tetragonal UAsSe in P4/nmm, #129 by ML-r2SCAN+rVV10 → interband imaginary permittivity ε″ at 0.75 eV 22.6
CdTi4(AsO4)6 in R-3 by ML-r2SCAN meta-GGA → volume 13.8 Å³/atom
Cu2NiPd in I-43m by ML-r2SCAN meta-GGA → quasi-static Q_LSPR (−ε1/ε2) at 633 nm 0.52
weberite (Na2MgAlF7) by ML-r2SCAN meta-GGA → DOS effective mass md* of the conduction band 0.57 m_e